Neural-network predictions (not calculations):

1. C2/m TiO(001) on P63mc MoN(10-10): ML-r2SCAN+rVV10 contact potential -1.5 eV
2. tetragonal Pd<sub>4</sub>Se(110)/L12 CuAu<sub>3</sub>(111): ML-r2SCAN+rVV10 contact potential -0.4 eV
3. Fd-3m LuRh2(111) on P6222 NbSi2(0001): ML-r2SCAN+rVV10 contact potential 0.1 eV
4. I4/mmm TiAl3(001) on I41md NbP(101): ML-r2SCAN+rVV10 contact potential -0.4 eV
5. tetragonal ZrS(001)/fcc Cu(111): ML-r2SCAN+rVV10 contact potential -1.6 eV
6. orthorhombic LaRh(010)/tetragonal Ba<sub>2</sub>Nb<sub>5</sub>O<sub>9</sub>(001): ML-r2SCAN+rVV10 contact potential -0.4 eV
7. L12 Ni<sub>3</sub>Si(111)/orthorhombic Hf<sub>3</sub>AlN(001): ML-r2SCAN+rVV10 contact potential 1.2 eV
8. P63/mcm Y5Si3(10-10) on P63/mmc Ru(10-11): ML-r2SCAN+rVV10 contact potential -1.7 eV
9. CsCl-type ThTe(110)/monoclinic MoO<sub>2</sub>(100), coincidence cell 3: ML-r2SCAN+rVV10 contact potential -1.6 eV
10. Fm-3m ScS(100) on I4/mmm Y2TbS2(001): ML-r2SCAN+rVV10 contact potential -0.1 eV
11. I4/mcm Zr2Ni(110) on P63/mmc Dy(0001), fit 2: ML-r2SCAN+rVV10 contact potential 0.1 eV
12. cubic YSe(100)/rutile RuO<sub>2</sub>(101): ML-r2SCAN+rVV10 contact potential -2.6 eV
13. monoclinic Co<sub>2</sub>Al<sub>9</sub>(101)/body-centered tetragonal In(101): ML-r2SCAN+rVV10 contact potential 0.2 eV
14. orthorhombic Ni<sub>3</sub>B(010)/fcc Au(111), coincidence cell 3: ML-r2SCAN+rVV10 contact potential -0.5 eV
15. tetragonal NbAs(001)/cubic Pd<sub>16</sub>S<sub>7</sub>(110): ML-r2SCAN+rVV10 contact potential -0.9 eV
16. Fd-3m ScNi2(100) on Pnma HfSi(110): ML-r2SCAN+rVV10 contact potential 0.3 eV
17. cubic TiN(100)/hexagonal Tm(10-11): ML-r2SCAN+rVV10 contact potential -0.5 eV
18. Heusler Co<sub>2</sub>MnGe(110)/cubic TiN(100): ML-r2SCAN+rVV10 contact potential 1.9 eV
19. fcc Pt(100)/hexagonal NbSe<sub>2</sub>(0001): ML-r2SCAN+rVV10 contact potential 0.0 eV
20. Pa-3 CoS2(100) on Fm-3m Cu(111), fit 4: ML-r2SCAN+rVV10 contact potential -0.2 eV
21. cubic MgPd(111)/hexagonal Pt<sub>2</sub>Ge(10-10), coincidence cell 2: ML-r2SCAN+rVV10 contact potential -0.8 eV
22. Fm-3m PtIn2(110) on P6/mmm LaGa2(0001): ML-r2SCAN+rVV10 contact potential 0.7 eV
23. cubic NdSe(100)/tetragonal MnIr(110): ML-r2SCAN+rVV10 contact potential -2.3 eV
24. L10 MnPt(001)/hexagonal AuSn(10-11): ML-r2SCAN+rVV10 contact potential 0.1 eV
25. Im-3m Li(110) on Cmcm CaAg(010): ML-r2SCAN+rVV10 contact potential 0.5 eV
26. P-31m Ta2N(10-10) on Fm-3m Pt(111): ML-r2SCAN+rVV10 contact potential -1.7 eV
27. C49 ZrSi<sub>2</sub>(021)/monoclinic Co<sub>2</sub>Al<sub>9</sub>(001): ML-r2SCAN+rVV10 contact potential 0.6 eV
28. P21/m TaSe3(001) on C2/m Pt3Si(11-1): ML-r2SCAN+rVV10 contact potential 0.0 eV
29. orthorhombic FeB(110)/bcc Ta(100): ML-r2SCAN+rVV10 contact potential 1.0 eV
30. γ′-Cu<sub>3</sub>Al(021)/bcc Nb(100): ML-r2SCAN+rVV10 contact potential 1.1 eV
31. P4/mmm PdHg(101) on Pm-3m AuZn(110): ML-r2SCAN+rVV10 contact potential -0.2 eV
32. rhombohedral NiS(02-21)/CsCl-type PrHg(111): ML-r2SCAN+rVV10 contact potential 2.6 eV